the hexagonal NbB2 (0001)/rhombohedral CsICl2 (01-12) interface, lattice match 3 was studied in ML-r²SCAN+rVV10 with HSE06 band edges (remark: this method failed a lab check), where its n-type Schottky barrier height equals 2.13 eV.
KMnFeSe3 (P21/m) was studied in ML-DFT (r2SCAN), where its estimated bandgap energy equals 0.40 eV.
Within an ML model of the study of adsorption in HSE06 (starting from r²SCAN+rVV10's structures), the (10-11) facet of Ru2Ge3Se3 (R-3) is found to have an E_ads(S) from HSE06 of -0.73 eV.
Ca6La2Al4O15 (Cc) was studied in ML-DFT (r2SCAN), where its high-frequency dielectric constant equals 3.49.
Within ML-r²SCAN+rVV10, Bi2Mg15Te12 (R-3) is found to have a mh of 0.96 m0.
Within ML-hybrid DFT (HSE06), BiAl2O5 (P2/m) is found to have a high-frequency dielectric constant of 4.35.
Pd (001) deposited on TiO2-terminated BaTiO3 (001) was studied in ML-r²SCAN+rVV10 (remark: this method failed a lab check), where its interfacial cleavage energy equals 1.60 J/m².
amorphous As72La22Sc6 oxide was studied in ML-DFT (r2SCAN) (remark: a learned potential made the glass), where its estimated band gap (tail states included) equals 3.56 eV.
Ba7PbTi16O40 (Fmm2) was studied in ML-DFT (r2SCAN), where its r2SCAN high-frequency relative permittivity equals 4.75.
amorphous Ga18Te82 was studied in ML-hybrid DFT (HSE06) (remark: a learned potential made the glass), where its estimated band gap Eg excluding band-tail states equals 1.23 eV.
amorphous Co26H19N14O41 (mass density 2.899 g cm⁻³) was studied in ML-r²SCAN+rVV10 (remark: a learned potential made the glass), where its tensile modulus equals 258 GPa.
C6H6BrBi3O2 (Pc) was studied in ML-hybrid DFT (HSE06), where its estimated bandgap energy equals 2.43 eV.
Mo3Au25In4 (Pm-3m) was studied in ML-DFT (r2SCAN), where its estimated bandgap energy equals 0.00 eV.
Within ML-r²SCAN+rVV10, the (010) surface of MnSe5 (P-1) is found to have an ionization energy of 5.16 eV.
Within ML-DFT (r2SCAN), YRhGa5 (P4/mmm) is found to have an ωp of 5.28 eV.
the interface between YRh5 and In2AsP (001) was studied in ML-r²SCAN with HSE06 band edges (remark: this method failed a lab check), where its n-type Schottky barrier height equals -0.11 eV.
Within ML-DFT (r2SCAN), barium selenate (Ima2) is found to have a high-frequency dielectric constant of 2.76.
Within ML-DFT (r2SCAN), the (120) surface of MgTiO3 (Pnma) is found to have a surface energy γ of 1.26 J/m².
Within ML-DFT (r2SCAN), the (01-12) facet of RhVS3 (R3c) is found to have a WF of 5.43 eV.
Within ML-DFT (r2SCAN), RbNaHfO3 (Cmc21) is found to have a mh of 4.2 m0.
Within ML-r²SCAN and r²SCAN+rVV10, Ba4Sn3Ge3Te10Se8 (P212121) is found to have an ε(0) of 15.9.
Within ML-HSEsol, Cs4Sb2I3C9 (P4mm) is found to have an estimated bandgap energy of 0.44 eV.
Within ML-DFT (r2SCAN), a neutral oxygen monovacancy (V_O) in strontium bromate (Pa-3) (μ_O at the O-rich limit) is found to have a formation energy E_f of 1.07 eV.
Within ML-hybrid DFT (HSE06), amorphous Ga43S8Si16Te33 (remark: a learned potential made the glass) is found to have an estimated band gap Eg excluding band-tail states of 1.86 eV.
Within ML-r²SCAN+U, Zn6O11F (Amm2) is found to have a bulk modulus B of 139 GPa.
amorphous As5S8Sb28Se59 was studied in ML-r²SCAN+D3 (remark: a learned potential made the glass), where its formation energy per atom (ΔEf) equals -0.11 eV per atom.
Within ML-r²SCAN+rVV10, amorphous Hf52Co48 oxynitride with 30% N (remark: a learned potential made the glass) is found to have a formation energy per atom (E_form) of -2.38 eV per atom.
The (111) surface of LaFeOS2 (Pbcm) (from the bulk band edges) was studied in ML-hybrid DFT (HSE06), where its ionization energy equals 5.85 eV.
Antisite phosphorus on the lanthanum sublattice (P_La) in LaIn(PO4)2 (P-3) (growth conditions most conducive to defect formation) was studied in ML-r²SCAN with HSE06 band edges (remark: further charges may be stable), where its defect formation enthalpy with the Fermi energy at midgap equals 3.32 eV.
In (101) deposited on YVO4 (110) was studied in ML-r²SCAN+rVV10 with HSE06 band edges, where its n-type Schottky barrier height equals 0.24 eV.
The (001) facet of Cr5Pd4Au6 (P42/n) was studied in ML-DFT (r2SCAN), where its WF equals 4.72 eV.
Within ML-r²SCAN with HSE06 band edges, the interface between La2Sb and F-terminated diamond (001) (remark: this method failed a lab check) is found to have an n-type Schottky barrier height of 0.23 eV.